Provenance: each value below was estimated by a machine-learned model emulating the named method, and none was calculated or measured. Some random noise has been added.

According to ML-predicted DFT (r2SCAN), the relaxed work of separation (impurity left on the energetically preferred surface) for Sr-terminated SrHfO3(101) coated with Ta(110), with Zr at an areal density of 7.5 nm^-2 at the boundary (remark: not checked against measurements) equals 1.5 J m⁻².
Evaluating the work of separation (relaxed separated slabs minus the joined interface, per unit area, with the impurity on its preferred side) for Pd2Si(11-21) coated with Sn(100), with 1.2e15 N atoms per square centimetre at the boundary (remark: not checked against measurements) with ML-predicted DFT (r2SCAN) gives 0.7 J m⁻².
The ML-predicted r2SCAN+rVV10 result for the relaxed work of separation of the Ta(110)/Pd2Si(10-11) interface with 8.2e14 atoms/cm² of H (remark: this method has passed no lab check, and failed one on pairs that react) is 2.89 J m⁻².
Entry for the Au(111)/Ni2Si(210) boundary decorated with 9.7e14 Al atoms per square centimetre (remark: not checked against measurements): ML-predicted DFT (r2SCAN) interfacial work of separation (both surfaces relaxed, impurity retained by the one that binds it more strongly) = 2.1 J m⁻².
